Rough figures, taken from calculations and perturbed at random

approximate r²SCAN run on AlN, vacancy-assisted diffusion of substitutional Zn on Al sites, 4- charge state (remark: The guest and the vacancy have formal charges of one sign, so they may repel, and be kept together only by the definition) finished: migration barrier (within the (0 0 1) plane) = 2.12 eV
approximate HSE run on GaN, Fe–Li complex (Fe_Ga–Li_Ga) finished: transition level above valence band (-1/-2) = 2.05 eV
approximate HSE run on hexagonal La2O3 [#164], F–vacancy complex (F_O–V_La) (remark: the host may rearrange around F_O–v_La(0); F_O–v_La can rearrange into a lower defect) finished: transition level above valence band (0/-2) = 1.52 eV
approximate HSE run on monoclinic HfO2, S–vacancy complex (S_O–V_O) (remark: S_O–v_O(+6) is lower with its parts further apart; S_O–v_O(+6) has rearranged away from the named sites; S_O–v_O(+6) may not be converged; the host may rearrange around S_O–v_O(+6); a level of S_O–v_O may be missing) finished: transition level above valence band (+6/+4) = 0.48 eV
approximate HSE run on sapphire (Al2O3), Mg–Cu complex (Mg_Al–Cu_i) (remark: the host may rearrange around Mg_Al–Cu_i(-2); Mg_Al–Cu_i can rearrange into a lower defect) finished: transition level above valence band (0/-2) = 7.57 eV
approximate HSE run on cubic diamond (C), B–O complex (B_C–O_C) finished: binding energy (positive if they attract) (between neutral defects) = 4.98 eV
approximate HSE run on baddeleyite (ZrO2), Mg–N complex (Mg_Zr–N_O) finished: transition level above valence band (+1/0) = 2.59 eV
approximate r²SCAN run on Al [Fm-3m], W migration by the vacancy mechanism, fcc, on Al's site, paired with a vacancy of Al finished: migration barrier (in all three dimensions) = 3.19 eV
approximate HSE run on Y2O3 [#206], N hopping between interstitial positions, bixbyite, 3- charge state (remark: In r2SCAN a form with the displaced host atom further from the guest, or the host further rearranged, lies up to 0.3 eV below the lowest compact form) finished: migration barrier (in all three dimensions) = 2.59 eV
approximate HSE run on 4H-SiC [P63mc], C on Si's site next to Sc on Si's site finished: binding energy (positive if they attract) (C_Si(0) + Sc_Si(0) → C_Si–Sc_Si(0)) = 0.99 eV
approximate HSE run on c-BN, substitutional Si on the B site finished: transition level above valence band (+1/-1) = 5.75 eV
approximate HSE run on HfSiO4 [#141], Al–Si complex (Al_Si–Si_Hf) (remark: Al_Si–Si_Hf(+1) can rearrange into a lower defect; Al_Si–Si_Hf can rearrange into a lower defect; the host may rearrange around Al_Si–Si_Hf(+1); the host may rearrange around Al_Si–Si_Hf(+2)) finished: transition level above valence band (+2/+1) = 0.69 eV